Within ML-r²SCAN, a MoIr3/Ge (111) stack is found to have an interface energy of 0.98 J/m^2.